Machine-learning estimates, not calculations

Calculations on ε-Ni₃N(101̄1) on a face-centered cubic Pd(100) substrate with surrogate r²SCAN+rVV10 yield a W_sep of 3.8 J/m2.
Calculations on orthorhombic SiSe₂(100) on a tetragonal AgGaS₂(103) substrate with surrogate r²SCAN+rVV10 yield a W_sep of 0.2 J/m2.
With surrogate r²SCAN+rVV10, we obtain for tetragonal MoO₂(100) on a hexagonal Pr(0001) substrate a W_sep of 3.2 J/m2.
With surrogate r²SCAN+rVV10, we obtain for a CuAu(101) coating on Ga-ended 211 MAX-type Ti₂GaC(0001) (remark: this method has passed no lab check, and failed one on pairs that react) a W_sep of 2.6 J/m2.
Calculations on body-centered cubic Mo(110) on an orthorhombic CuSe₂(101) substrate with surrogate r²SCAN+rVV10 yield a W_sep of 3.8 J/m2.
With surrogate r²SCAN+rVV10, we obtain for Fm-3m Cs2TeBr6(111) on Fm-3m CaF2(111) a W_sep of 0.3 J/m2.
With surrogate r²SCAN+rVV10, we obtain for cubic Pd₁₃Te₃(100) on a tetragonal NiF₂(110) substrate (remark: this method failed a lab check: work of separation) a W_sep of 0.9 J/m2.
Calculations on Zr(0001) on CaF2(111) (fluorite structure) with surrogate r²SCAN+rVV10 (remark: this method failed a lab check: a work of adhesion's change between two substrates) yield a W_sep of 0.8 J/m2.